monoclinic KYSiS4 in P21; ML-r2SCAN+rVV10 and r2SCAN; maximum thickness-shear electromechanical coupling coefficient k² 1.1 %
tetragonal LiBC2O6 in I-42d; ML-r²SCAN; transverse wave speed c_T 3.33 km/s
tetragonal Pd6Au5In in I4/mcm; ML-r²SCAN; ε″ (interband, 0.75 eV) 32.4
amorphous Zr47Sr29Co15Al9 oxide; ML-r2SCAN+rVV10 (remark: a learned potential made the glass); ⟨CN_cation⟩ 5.92
tetragonal V2Co2Ir2ZnIn in P-4m2; ML-r²SCAN; best-axis ρλ 19.9 ×10⁻¹⁶ Ω m²
orthorhombic Hf3Mg2Sr2 in Cmmm; ML-r²SCAN; elastic tensor component C11 65 GPa
Sb(0001) in contact with B-ended CuAl2-type Ta2B(001); ML-r2SCAN+rVV10 (remark: this method failed a lab check); work of adhesion W_ad (at most 2γ_metal) 0.61 J m⁻²
Ba2Mg(BO3)2 in R-3m, Br on O's site, in the growth that favours it most; ML-r2SCAN with HSE06 band edges (remark: further charges may be stable); E_form at the VBM (q = 0) 4.41 eV
tetragonal ordered CaGa0.5Al3.5 in P-4m2; ML-r²SCAN; v_m 3.52 km/s
orthorhombic Sr6SiAg5Ge5Pd in C2221; ML-r2SCAN+rVV10; elastic modulus (E) 72 GPa
orthorhombic ThBN in Cmcm; ML-r²SCAN; volume-normalised absorption cross-section of a small spherical particle in water over 400–700 nm 18.2 μm²/μm³
rhombohedral RbLi2In3F12 in R-3m; ML-r2SCAN shifted to the HSE06 gap; long-wavelength birefringence 0.0214
trigonal Li6U2ZrN6 in P-31m; ML-r²SCAN; saturation magnetic polarisation J_s 0.042 T
orthorhombic ordered Cd0.25Zn0.75S in Pmn21, at 300 K; ML-r²SCAN; median phonon MFP for thermal transport 255 nm
Ti(PO4)Cl in C2/c; ML-r²SCAN; vibrational Helmholtz free energy at 50 K 83.4 meV atom⁻¹
triclinic CsTeHSeO7 in P-1; ML-r2SCAN shifted to the HSE06 gap; refractive index n (λ = 589 nm) 1.76
rhombohedral Sr2NiCu in R3m; ML-r2SCAN+rVV10; minimum unscreened ħω_p over polarizations 3.56 eV
AlIn2C2O5 in P2/m; ML-r²SCAN; mean LO phonon frequency ω_LO 41.8 meV
tetragonal Cs3CrBr7 in P4/mbm; ML-r2SCAN+U+rVV10; best-axis ρλ 84 ×10⁻¹⁶ Ω m²
orthorhombic RbPbAuS2 in Cmme; ML-r2SCAN + SOC; conduction-band spin splitting 0.0 meV
triclinic Zr7As8 in P-1; ML-r²SCAN; ε″ (interband, 1.25 eV) 15.4
Rb2In3CoSn2Te9 in R3; ML-r2SCAN+rVV10; estimated volumetric deformation potential of the energy gap 1.36 eV
Ra10Y2Hf5O14 in C2/m; ML-r²SCAN; elastic tensor component C13 40 GPa
tetragonal Sr2Hg4Sn3Al in P-4m2; ML-r²SCAN; dip position in the reflection spectrum 629 nm
monoclinic SnO2(N2O4) in P21/c, (001)-oriented surface; ML-r²SCAN; estimated electronic band gap of the surface 2.78 eV
hexagonal Y3VIr2Al3 in P-62m; ML-r²SCAN; E_form (SOC) -0.71 eV/atom
orthorhombic YPaOs in Pnma; ML-r²SCAN; maximum spin moment within an atomic sphere 0.25 μB
tetragonal Cu2RhGa in P4/mmm; ML-r²SCAN; ε″ (interband, 0.5 eV) 35.9
rhombohedral La2NiHfO6 in R3; ML-r²SCAN; transverse contraction ratio 0.306
trigonal Ac2Ta3Ni20Ge4B6 in P3m1; ML-r²SCAN; DOS(E_F) 0.556 per eV per atom
tetragonal LiBa2Nb4O12 in I4/mmm; ML-r²SCAN; volumetric mass density 5.62 g cm⁻³
monoclinic Ti2CoWO6 in P21/c; ML-r2SCAN+U; vibrational Helmholtz free energy at 50 K 65.9 meV atom⁻¹